ML estimates for possibly hypothetical materials:

[ML-r2SCAN+U] Ba2FeMoO6 in P42/mnm (remark: without LO-TO splitting): highest optical phonon frequency at Γ = 762 cm-1
[ML-r2SCAN meta-GGA] La2Sn2O5Se2 in I4/mmm (remark: without LO-TO splitting): highest optical phonon frequency at Γ = 707 cm-1
[ML-r2SCAN+U] Ba2NiF6 in Fm-3m (remark: without LO-TO splitting): highest optical phonon frequency at Γ = 467 cm-1
[ML-r2SCAN meta-GGA] BaLaO2I in P21/m (remark: without LO-TO splitting): highest optical phonon frequency at Γ = 488 cm-1
[ML-r2SCAN meta-GGA] CaSc2O4 (calcium scandate) in Pnma (remark: without LO-TO splitting): highest optical phonon frequency at Γ = 684 cm-1
[ML-r2SCAN meta-GGA] BaMgAl3 in P1 (remark: without LO-TO splitting): highest optical phonon frequency at Γ = 332 cm-1
[ML-r2SCAN meta-GGA] RuO3 (ruthenium trioxide) in Immm (remark: without LO-TO splitting): highest optical phonon frequency at Γ = 818 cm-1
[ML-PBEsol+U] CaZnRhO4 in Imma (remark: without LO-TO splitting): highest optical phonon frequency at Γ = 631 cm-1